Estimates for ideal, clean interfaces

Compound, Method, Remark, Result
Mg3Sb2 (0001) grown on PtS2 (0001), estimated r2SCAN+rVV10, -, work of separation per unit area 0.6 J m⁻²
P-6m2 MoP(0001) on Pm-3n Nb3Sn(111), estimated r2SCAN+rVV10, -, work of separation per unit area 4.4 J m⁻²
Pnma NiGe(001) on P6/mmm YGa2(10-11), estimated r2SCAN+rVV10, -, work of separation per unit area 2.2 J m⁻²
P63/mmc TiSe(10-10) on I4/mcm Mo5Si3(100), estimated r2SCAN+rVV10, -, work of separation per unit area 2.6 J m⁻²
NiAl (110)–Sr-terminated SrSnO3 (010) interface, estimated r2SCAN+rVV10, this method failed a lab check: a work of adhesion's change between two substrates, interface separation energy 1.1 J m⁻²
Ti4O5 (101) grown on SrZnO2 (001), estimated r2SCAN+rVV10, this method failed a lab check: work of separation, work of separation per unit area 2.5 J m⁻²
Ti5Si3 (0001) grown on Tm2O2S (0001), estimated r2SCAN+rVV10, this method failed a lab check: work of separation, work of separation per unit area 2.3 J m⁻²
tetragonal YSi2 (001) grown on NiSb (0001), estimated r2SCAN+rVV10, -, work of separation per unit area 3.2 J m⁻²
TaAs2 (20-1) grown on PdHg (110), estimated r2SCAN+rVV10, -, work of separation per unit area 1.8 J m⁻²
I4/mcm CuAl2(110) on Pm-3m TiRu(111), estimated r2SCAN+rVV10, -, work of separation per unit area 4.6 J m⁻²
Sr (001)–TaB (111) interface, estimated r2SCAN+rVV10, "this method has passed no lab check, and failed one on pairs that react", interface separation energy 1.8 J m⁻²
Ba4Sb2O (101) grown on hexagonal CdS (11-20), estimated r2SCAN+rVV10, -, work of separation per unit area 0.8 J m⁻²